{"compound": "RbK2InH6", "space_group": "R3", "method": "ML-hybrid DFT (HSE06)", "estimated E_gap [eV]": 3.6}
{"compound": "ZrSnTe4", "space_group": "P2/m", "method": "ML-r2SCAN+rVV10", "shear modulus of elasticity [GPa]": 12}
{"compound": "RbCuNpS3", "space_group": "Cmcm", "method": "ML-HSE06 with spin-orbit coupling where it matters, averaged at 300 K, over all directions", "average hole effective mass (HSE06) [m_e]": 2.5}
{"compound": "Ca0.56Ti0.28Zr0.1Ni0.06 amorphous alloy", "method": "ML-DFT (r2SCAN)", "remark": "a learned potential made the glass", "energy of formation [eV per atom]": 0.2}
{"compound": "TaAlO4", "space_group": "No. 12", "system": "titanium replacing tantalum (Ti_Ta), in the growth limit that most favours this defect", "method": "ML-r2SCAN with HSE06 band edges", "remark": "further charges may be stable", "formation energy with the Fermi level at midgap [eV]": 0.4}
{"compound": "amorphous H88Na12 oxide", "method": "ML-r2SCAN+rVV10", "remark": "a learned potential made the glass", "mass density [g/cm3]": 2.9}
{"compound": "Hg0.3125Mg0.6875Se0.75Te0.25/Cd0.8125Mg0.1875Se0.125Te0.875 on CdTe(001)", "method": "ML-HSE06 + spin-orbit coupling", "remark": "this method failed a lab check", "valence band offset ΔEv (positive if lower in Cd0.8125Mg0.1875Se0.125Te0.875) [eV]": -0.3}
{"compound": "NbV3Na4O12", "space_group": "No. 146", "method": "ML-hybrid DFT (HSE06)", "estimated E_gap [eV]": 4.3}